Predictions of a model fitted to DFT for known or invented materials (not calculations):

| formula | symmetry | theory | formation energy from the elements [eV per atom] |
|---|---|---|---|
| AuYO₃ | #63 | ML-r²SCAN | -2.1 |